Machine-learning estimates, not calculations

cubic ZrC(100)/cubic TaN(100) interface by ML-estimated r²SCAN+rVV10 → interfacial work of separation 1.9 J/m^2
hexagonal AlTi4N3(0001)/tetragonal Ta2Si(112) interface by ML-estimated r²SCAN+rVV10 → interfacial work of separation 4.8 J/m^2
tetragonal FePt(100)/orthorhombic Sb2S3(100) interface by ML-estimated r²SCAN+rVV10 (remark: this method failed a lab check: work of separation) → interfacial work of separation 2.2 J/m^2
trigonal SiO2(10-10)/hexagonal AlN(0001)B interface by ML-estimated r²SCAN+rVV10 → interfacial work of separation 3.4 J/m^2
hexagonal WC(10-11)/cubic Cu3TaSe4(110) interface by ML-estimated r²SCAN+rVV10 (remark: this method failed a lab check: work of separation) → interfacial work of separation 1.7 J/m^2
P6/mmm MgB2(10-11) on Pnma Co2Si(001) by ML-estimated r²SCAN+rVV10 → interfacial work of separation 3.2 J/m^2
cubic BaSnO3(110)/cubic BAs(110) interface by ML-estimated r²SCAN+rVV10 → interfacial work of separation 2.2 J/m^2
orthorhombic NdBO3(100)/tetragonal LaCuOSe(101) interface by ML-estimated r²SCAN+rVV10 → interfacial work of separation 0.8 J/m^2